Surrogate-model predictions

Compound	Symmetry	Case	Functional	Migration barrier [eV]
3C-SiC	-	vacancy-assisted Ta on Si sites (with V_Si) in the +2 charge state	ML-estimated HSE06	6.12
ZnS	F-43m	-3 state of substitutional Ni on the Zn sublattice diffusing with a Zn vacancy, zinc-blende	surrogate r2SCAN	1.21